Estimated by a model fitted to DFT

Task: estimate the ML-estimated r²SCAN+rVV10 result for KCl(001) covered by Tl(0001) (remark: this method failed a lab check: a work of adhesion's change between two substrates).
Answer: reversible work per unit area to separate the interface into two free surfaces 0.3 J/m²

Task: estimate the ML-estimated r²SCAN+rVV10 result for a Ta₆S(101̄)/Mo₃B₂(201) stack.
Answer: work per unit area to separate the interface into two free surfaces 4 J/m²